Values estimated by a neural network for known or invented materials (not calculations).

With ML-r2SCAN+rVV10, we obtain for In₃Ba₂CsSe₃I₈ [P6̄] a distance to the next valence band of 0.00 eV.

With ML-r²SCAN, we obtain for Li14Zr7In2Se17S7 [P-1] an estimated gap slope with log volume of 1.5 eV.

Calculations on intermetallic Ti₂CoIr [Fmmm] with ML-r²SCAN yield an interband ε2 (0.75 eV) of 37.

Calculations on tin carbide [F4̄3m] with ML-r²SCAN yield a largest harvesting figure of 0.2 GPa.

Calculations on Sr₂Sb₂O₂Se₃ [C2/m] with ML-HSE06 yield an estimated least direct gap of 1.2 eV.

Calculations on intermetallic Ir₂MnCuAl₂ [P4mm] with ML-r²SCAN yield a volume of 13 Å³/atom.

Calculations on Sr₃Ra₄IBrF₁₂ [P6̄] with ML-r²SCAN yield a density of 6.2 g/cm³.

With ML-r²SCAN, we obtain for LaBr₃C₃O₆ [R3m] a zero point energy of 93 meV/atom.

With ML-r2SCAN+rVV10, we obtain for Ta3Rh4In2Sb3 [P-43m] a density of 11 g/cm³.

With ML-r²SCAN, we obtain for InCa₃Te₂O₉ [P3̄m1] a daylight through a 10 nm film of 79 %.

With ML-HSE06, we obtain for Mg₃H₅F [P2/m] an estimated least direct gap of 5.3 eV.